In place of calculations or measurements, all entries below give a machine-learned model's estimate of what the named method would yield. Some random noise has been added.

Q: What is the ML-HSE06 pairing energy (isolated neutral defects minus neutral pair, positive if bound) for an interstitial Pt atom with one Ag atom in an interstitial position as its nearest neighbour in Si2N2O (Cmc21)? A: 1.7 eV.
Note that the ML-HSE06 pair binding energy for the O vacancy and the Mo_Cu substitutional defect side by side in Cu2O (Pn-3m) (remark: all defects neutral) is 1.0 eV.
The value we adopt for the ML-r2SCAN+rVV10 separation energy per unit area (after relaxation, impurity kept on the side that minimizes the energy) of a layer of Ru(0001) on a substrate of rutile-type TiO2(110) with a sheet density of 2.6e14 Zr atoms per cm² sandwiched between them (remark: this method failed a lab check: a work of adhesion's change between two substrates) is 2.3 J/m².
Modelling a single Al atom replacing Ge at the boundary between Ge(001) and a film of TiN (rock salt) (remark: an idealized interface) with ML-r2SCAN, one finds that the segregation energy (dopant energy at the best interface site minus that inside the semiconductor) is -0.3 eV.
Based on ML-HSE06, the binding energy (energy released when two neutral defects form a neutral pair) for the first-neighbour pair formed by the Ag interstitial and a single Fe atom replacing Zn in zinc-blende ZnSe is estimated at 1.1 eV.
For the neutral-pair binding energy (positive when the pair is more stable than its separate neutral parts) of a defect pair in HfSiO4 (I41/amd) with B at a site normally held by Hf next to one Au atom in an interstitial position, ML-HSE06 yields 4.58 eV.
In the ML-HSE06 description of the nearest-neighbour pair of Ni at a site normally held by Ge and the Sr-on-Ge substitution in SiGe, ordered as zinc blende (the real alloy is random) (remark: all defects neutral), the defect-pair binding energy is about 1.1 eV.
This section concerns the Ru(0001)/TaB(111) (CrB structure) stack with 2/3 ML of Cr between the layers (remark: this method has passed no lab check, and failed one on pairs that react), whose relaxed separation work in ML-r2SCAN+rVV10 is 5.7 J/m2.
